These notes report only estimates from a machine-learned model of what the named methods would give, not calculations or measurements. Some random noise has been added.

With the ML-predicted r2SCAN functional, the interface segregation energy for a single N interstitial at the interface between Pd and Si(001) (remark: an idealized interface) works out to about -1.57 eV.
Evaluating the interfacial segregation energy (energy at the preferred interface site, taking the semiconductor interior as zero) for the Be_Ge substitutional defect at the interface between ZrSi and Ge(110) (remark: an idealized interface) with ML-predicted r2SCAN gives -1.0 eV.
Method: ML-predicted r2SCAN; property: dopant segregation energy (positive if the dopant prefers the semiconductor interior to every interface site); structure: substitutional Sn at the interface of Si(001) with an overlayer of ScCu (remark: an idealized interface); value: -0.48 eV.
As for Ge occupying one Si site placed at the TiRh3-on-Si(001) interface (remark: an idealized interface), the segregation energy (minimum dopant energy over interface sites minus its energy within the semiconductor) with ML-predicted r2SCAN comes out at 0.24 eV.
ML-predicted r2SCAN interface segregation energy (referenced to the dopant inside the semiconductor, negative if the best interface site attracts it) for an extra Nb atom between lattice sites sitting between the Rh2Sb film and the Si(110) surface (remark: an idealized interface): -2.33 eV.
Modelling an interface between VGe2 (CrSi2 type) and Si(001) containing the As-on-Si substitution (remark: an idealized interface) with ML-predicted r2SCAN, one finds that the segregation energy (dopant energy at the best interface site minus that inside the semiconductor) is -0.7 eV.
The short answer is that the ML-predicted r2SCAN interfacial dopant segregation energy for Al occupying one Si site at an interface site in the Ti2Cu3/Si(001) stack (remark: an idealized interface) is -1.78 eV.
We consider Pd at an interstitial site at the interface of Ge(111) with an overlayer of CuSe2 (relaxed from COD 4105298) (remark: an idealized interface), for which the ML-predicted r2SCAN dopant segregation energy is -1.50 eV.
According to ML-predicted r2SCAN, the minimum segregation energy (interface minus semiconductor interior, at the most favourable site) for the Zn-on-Si substitution at the junction of Ir and Si(001) (remark: an idealized interface) equals -2.2 eV.
